Estimates for ideal, clean interfaces

Q: What does ML-r2SCAN+rVV10 give for Fd-3m LaRh2(110) on P6/mmm MgB2(10-11)?
A: The work of separation is 3.09 J/m².